Estimated by a model fitted to DFT

Task: estimate the estimated r²SCAN+rVV10 result for orthorhombic V6Si5 (110) deposited on trigonal SrMg2Bi2 (10-11) (remark: this method failed a lab check: work of separation).
Answer: work of separation 1.46 J/m²